Properties predicted by machine learning (not first-principles results)

## Li4MgZr15N20 (space group I4/m)
ML-r²SCAN results
−ε_1/ε_2 at 633 nm: 0.00

## Pt3InSn (space group #164)
ML-r²SCAN results
−ε_1/ε_2 at 633 nm: 0.35

## Ti3CoRh2 (space group #123)
ML-r²SCAN results
−ε_1/ε_2 at 633 nm: 0.01

## MgFe4Rh (space group #216)
ML-r²SCAN results
−ε_1/ε_2 at 633 nm: 0.16

## Mg8Co (space group #139)
ML-r²SCAN results
−ε_1/ε_2 at 633 nm: 0.98

## La3Mg2Ga (space group #65)
ML-r²SCAN results
−ε_1/ε_2 at 633 nm: 0.24

## Zr2Rh4GeP3 (space group #115)
ML-r²SCAN results
−ε_1/ε_2 at 633 nm: 0.00

## Y4Ru3Si (space group #123)
ML-r²SCAN results
−ε_1/ε_2 at 633 nm: 0.21

## Tl5Se (space group Immm)
ML-r²SCAN results
−ε_1/ε_2 at 633 nm: 0.11

## Y6GeGa2 (space group Pm)
ML-r²SCAN results
−ε_1/ε_2 at 633 nm: 0.06

## Hf4ZnAlC2 (space group #115)
ML-r²SCAN results
−ε_1/ε_2 at 633 nm: 0.05

## Tm3LaN (space group #6)
ML-r²SCAN results
−ε_1/ε_2 at 633 nm: 0.11

## YSc3Al6Fe12Cu6 (space group Cmcm)
ML-r²SCAN results
−ε_1/ε_2 at 633 nm: 0.17

## SrMg2Cu4Ni4Au (space group #166)
ML-r²SCAN results
−ε_1/ε_2 at 633 nm: 0.34

## ScGe3 (space group #221)
ML-r²SCAN results
−ε_1/ε_2 at 633 nm: 0.73

## Ca6Sn2Sb12Pt3Rh3 (space group #2)
ML-r²SCAN+rVV10 results
−ε_1/ε_2 at 633 nm: 0.02

## NiPtBi4 (space group #10)
ML-r²SCAN+rVV10 results
−ε_1/ε_2 at 633 nm: 0.40

## HfTi6Sn (space group #38)
ML-r²SCAN results
−ε_1/ε_2 at 633 nm: 0.05

## CaFe6Bi5Au12 (space group #131)
ML-r²SCAN results
−ε_1/ε_2 at 633 nm: 0.31

## Y2Bi8PdPt3 (space group #65)
ML-r²SCAN+rVV10 results
−ε_1/ε_2 at 633 nm: 0.16

## Zn2GaAl8 (space group #12)
ML-r²SCAN results
−ε_1/ε_2 at 633 nm: 1.29

## Ca4Al3As4PdRh4 (space group #12)
ML-r²SCAN results
−ε_1/ε_2 at 633 nm: 0.09

## Y2Ir12Si7 (space group #174)
ML-r²SCAN results
−ε_1/ε_2 at 633 nm: 0.00

## YSc3Au8 (space group #156)
ML-r²SCAN results
−ε_1/ε_2 at 633 nm: 0.21